Values estimated by a neural network for possibly hypothetical materials (not calculations)

ML-DFT (r2SCAN) run on V3Fe5P4 (No. 160) finished: plasma frequency = 1.23 eV
ML-DFT (r2SCAN) run on W6Mn23 (P1) finished: shear modulus = 81 GPa
ML-DFT (r2SCAN) run on Bi2ScAlO6 (No. 14) finished: hole mass = 1.34 m_e
an ML model of a dielectric-dependent hybrid+SOC run on β-In0.5Ga1.5O3/β-Al1.5In0.25Ga0.25O3 heterojunction on β-Al0.75Ga1.25O3(001) (remark: this method failed a lab check) finished: hole barrier from the first layer into the second = 0.48 eV
ML-DFT (r2SCAN) run on Cd3Pt/SiO2 stack (remark: a learned potential made the glass) finished: unrelaxed work of separation = 0.22 J/m²
ML-DFT (r2SCAN) run on Sr4PdN2 (No. 99) finished: shear modulus = 24.5 GPa
ML-r²SCAN with HSE06 band edges run on KGd3O2NI3 (No. 12), oxygen interstitial, at the chemical potential limit most favorable to the defect (remark: further charges may be stable) finished: formation energy with Fermi level in mid gap = 1.88 eV
ML-DFT (PBEsol) run on TiCuGe (P-62m), (11-20) surface finished: work function = 4.48 eV